Ag6BrO5P in R3c / ML-r2SCAN + SOC / r2SCAN gap with the coupling: 0.8 eV
Ag3Ba2O6Sb in P3_112 / ML-DFT (r2SCAN) / elastic constant (C11): 111 GPa